Estimates, from a fitted model

For each compound: ML-estimated energy gap [eV]; ML-estimated Young's modulus [GPa]; ML-estimated shear modulus [GPa]; ML-estimated static dielectric constant
KYGeSe4 is 2.24 33.2 13.1 11.2
I2CuBr2N2F8 is 2.42 15.5 5.9 5.1
CsRb5Te3 is 3.07 13.7 5.2 6.1
Cs0.8Na0.2Sb is 0.62 17.2 6.7 12.6
Ge0.99Er0.01 is 0.69 103 43.9 17.6
stannic chloride (Pbca) is 4.66 12.0 4.70 4.62
K2Cd3O4 is 2.43 67 25.0 11.3
K1.8Rb0.2Se (Fm-3m) is 2.11 21.7 8.4 6.1
Na3MgMnN3 is 1.07 87 34.6 10.9
CsAl0.3W1.7O6 is 3.45 93 36.2 18.7
Sr3Ge6O12N2 (P-3) is 4.34 106 41.9 10.5
MnCo(AsS3)2 is 1.56 47.5 19.0 12.5
NaDyTe2 (R-3m) is 2.15 47.5 19.4 13.9
AgAlSiS4 (I-4) is 3.64 56 21.0 7.6
Ca3ZrPb2O9 is 2.81 167 67 24.3
EuAl3(BiO3)4 is 2.85 139 54 35.3